Surrogate-model predictions

When I-42d CuGaS2(101) on R-3m RbLuSe2(10-14) is calculated with ML-estimated r2SCAN+rVV10, the ideal work of separation is 0.6 J/m^2.